Estimates from a network trained on simulations for materials that may not exist

orthorhombic BiGeHO₄ in P2₁2₁2₁ by ML-r²SCAN => vibrational contribution to the free energy at 1000 K -178 meV/atom
trigonal Cl₂Sr₂Te in P-3m1 by ML-r2SCAN+rVV10 => E_form (SOC) -2.6 eV/atom